an ML model of a dielectric-dependent hybrid with spin–orbit coupling predicts that YLuO3/Ca0.5Ba0.5TiO3 on a (001) LSAT substrate (remark: this method failed a lab check) has an electron barrier from the first layer into the second of -3.30 eV.
ML-DFT (r2SCAN) gives the CdZnTe2(001)/Zr2Si interface an interface energy of 0.36 J/m².